Compound; Method; Remark; Work of separation W_sep [J m-2]
I4/mmm krypton difluoride (112) covered by P63/mmc lithium peroxide (0001); ML-r²SCAN+rVV10; this method failed a lab check; 0.84
P21/m zirconium trisulfide (001) covered by P63/mmc ruthenium(10-11); ML-r²SCAN+rVV10; this method failed a lab check; 2.59
P-6m2 tungsten carbide (11-20) covered by I4/mmm titanium trialuminide (112), coincidence cell 3; ML-r²SCAN+rVV10; this method failed a lab check; 4.34
P-62m calcium monophosphide (10-10) covered by Pm-3m SrMg(100); ML-r²SCAN+rVV10; this method failed a lab check; 1.40